The following values are all machine-learning estimates of the named functional's results, rather than calculations or measurements. Some random noise has been added.

Within the ML-estimated HSE06 approximation, the binding energy (drop in energy from two distant neutral defects to one neutral pair) for rutile SnO2 containing the Cu_i defect and S substituting for O as nearest neighbours takes the value 0.5 eV.
The ML-estimated HSE06 prediction for the association energy (energy released on pairing, with all species neutral) of Al2O3 (R-3c) with interstitial Nb sitting right next to the W_Al substitutional defect is 3.4 eV.
The ML-estimated HSE06 functional places the binding energy (energy released when two neutral defects form a neutral pair) for wurtzite GaN containing substitutional Cl on the N site and O substituting for N as nearest neighbours at 1.1 eV.
For the pair binding energy for one Pd atom in an interstitial position adjacent to a single Fe interstitial in ZnS (remark: all defects neutral), the ML-estimated HSE06 value is 1.3 eV.
Question: For the first-neighbour pair formed by F at a site normally held by Se and an extra Ni atom on the monolayer in monolayer MoSe2, what is the neutral-state binding energy in ML-estimated HSE06? Answer: about 1.4 eV.
Based on ML-estimated HSE06, the binding energy (cost of moving the two defects far apart, all species neutral) for In at a site normally held by Cd in the first coordination shell of the Ta_Cd substitutional defect in zinc-blende CdTe is estimated at 0.5 eV.
The ML-estimated HSE06 data give the neutral-pair binding energy for the nearest-neighbour pair of an extra H atom between lattice sites and the Al interstitial in Si2N2O (Cmc21) as 3.2 eV.
